{"compound": "Bi4 Ca2 Mg1 Te1", "space_group": "Pmma", "method": "ML-HSE06 hybrid DFT", "predicted band gap Eg [eV]": 0.00}
{"compound": "In2 P1 Pd8", "space_group": "P4/mmm", "method": "ML-r2SCAN meta-GGA", "plasma energy [eV]": 3.89}
{"compound": "Ag15 Ti1", "space_group": "Pmmm", "method": "ML-r2SCAN meta-GGA", "bulk modulus [GPa]": 105}
{"compound": "Ca2Sc9Sn8Ru6", "space_group": "P4/mmm", "method": "ML-r2SCAN meta-GGA", "E_f [eV atom⁻¹]": -0.71}
{"compound": "WB2 deposited on ZnSe (001)", "method": "ML-r2SCAN with HSE06 band edges", "remark": "this method failed a lab check", "Schottky barrier to the conduction band [eV]": 1.05}
{"compound": "ordered Li5IBr0.5Cl0.5N", "space_group": "R3", "method": "ML-r2SCAN meta-GGA", "predicted band gap Eg [eV]": 2.94}
{"compound": "amorphous Se0.5Ge0.44S0.06", "method": "ML-r2SCAN with HSE06's shift", "remark": "a learned potential made the glass; this method failed a lab check", "predicted Tauc optical gap [eV]": 1.13}
{"compound": "interface of InxAl1−xP (x = 0.125) with Al0.6875Ga0.3125As0.5625P0.4375 on a (001) GaAs substrate", "method": "ML-HSE06 + spin-orbit coupling", "remark": "this method failed a lab check", "conduction band offset ΔEc (positive if lower in In0.125Al0.875P) [eV]": 0.26}
{"compound": "Sr3V2O8 (0001) [R-3m] on top of Hf5Si3 (10-11) [P63/mcm]", "method": "ML-r2SCAN+rVV10", "remark": "this method failed a lab check", "separation work [J/m^2]": 1.89}
{"compound": "SnAs2O7", "space_group": "I-4", "method": "ML-r2SCAN meta-GGA", "E_f [eV atom⁻¹]": -1.41}
{"compound": "Cu1 K1 Se2", "space_group": "P4/mbm", "system": "(301) surface plane, from the bulk band edges", "method": "ML-r2SCAN+rVV10", "VBM depth below vacuum [eV]": 4.54}
{"compound": "amorphous germanium tantalum oxynitride (Ge0.85Ta0.15O1.561N0.343)", "method": "ML-HSE06 hybrid DFT", "remark": "a learned potential made the glass", "predicted E_gap (incl. tail states) [eV]": 3.64}